Formula	Space group	System	Functional	Remark	Result
SrMg2Cl6	R-3m	-	ML-HSE06	-	electronic dielectric constant 2.67
CaPt2Cu3	P6/mmm	-	ML-r²SCAN	-	plasma frequency 5.25 eV
Se-As-Ga glass (16 at.% As and 2 at.% Ga, balance Se)	-	-	ML-r2SCAN+rVV10	a learned potential made the glass	ΔE_f 0.02 eV per atom
TaYON glass (23.1 at.% Ta, 10.4 at.% Y, 53.3 at.% O and 13.3 at.% N)	-	-	ML-r2SCAN+rVV10	a learned potential made the glass	ΔE_f -2.94 eV per atom
BaV2As2	I4/mmm	-	ML-r²SCAN	-	bulk modulus B_0 62 GPa
Ca6Cd2O	C2/m	-	ML-HSE06	-	predicted band gap 0.00 eV
YGaxLu1−xO3 (x = 0.25)/LaAlxLu1−xO3 (x = 0.75) heterojunction, strained to Ba0.5Sr0.5TiO3 (001)	-	-	an ML model of a dielectric-dependent hybrid+SOC	this method failed a lab check	band offset VBM(first layer) − VBM(second layer) 0.14 eV
Ti	P6/mmm	dilute S solute	ML-r²SCAN	-	dissolution energy from the elemental solute -1.45 eV
BaAuGaHf2	I4mm	-	ML-r²SCAN	-	plasma frequency 3.11 eV
amorphous As15Ge16Te45Se24	-	-	ML-r2SCAN+rVV10	a learned potential made the glass	elastic modulus (E) 17.9 GPa
In0.1875Al0.8125As0.9375P0.0625/Al0.625Ga0.375As0.5P0.5 heterojunction, strained to Al0.4375Ga0.5625As (001)	-	-	ML-HSE06+SOC	this method failed a lab check	band offset CBM(second layer) − CBM(first layer) -0.11 eV
CaMgAlPN4	Pc	-	ML-r²SCAN	-	bulk modulus B_0 152 GPa
amorphous Mo78Ba22 oxide	-	-	ML-r2SCAN+rVV10	a learned potential made the glass	elastic modulus (E) 37.8 GPa
LaNi4Sb2	P42/mnm	-	ML-r²SCAN	-	elastic shear modulus 47.1 GPa
Pt(001) on an Y2O3(110) substrate	-	-	ML-r2SCAN+rVV10 with HSE06 band edges	-	Schottky barrier height for electrons 2.96 eV
Ba6Fe2Pt7Au5	Cmmm	-	ML-r²SCAN	-	predicted band gap 0.00 eV
antifluorite Li2O(111)/β-ZrMo2O8(20-1) heterojunction	-	-	ML-r2SCAN+rVV10 with HSE06 band edges	-	band offset VBM(film) − VBM(substrate) 2.41 eV
Sc2Hf4C3S3	R3m	-	ML-HSE06	-	predicted band gap 0.00 eV
Tc(SO4)2	C2/c	-	ML-r2SCAN+D4	-	bulk modulus B_0 25.5 GPa
TiScVO6	P21	-	ML-r2SCAN, with HSE06's ε∞	-	static relative permittivity 63.8
CrCoAsO6	P42nm	-	ML-HSE06	-	predicted band gap 1.45 eV
BiInO3	Pnma	-	ML-HSE06	-	predicted band gap 3.78 eV
monolayer ZrS3 on Nb2CS2	-	-	ML-r2SCAN+rVV10	-	ideal work of separation (unrelaxed) 0.29 J/m2
Sr0.5Pb0.5SnO3/PbSnO3 on PbSnO3(001)	-	-	an ML model of a dielectric-dependent hybrid+SOC	this method failed a lab check	band offset CBM(second layer) − CBM(first layer) -0.09 eV